Estimates, from a fitted model

The ML-estimated fundamental band gap exhibited by Ga0.37In1.63Se3 is 2.2 eV. The ML-estimated fundamental band gap exhibited by Ba4Al4SnSe12 is 2.1 eV. The ML-estimated fundamental band gap exhibited by ZnS0.53Se0.47 is 3.0 eV. The ML-estimated fundamental band gap exhibited by Rb3La0.99Eu0.01P2O8 is 6.8 eV.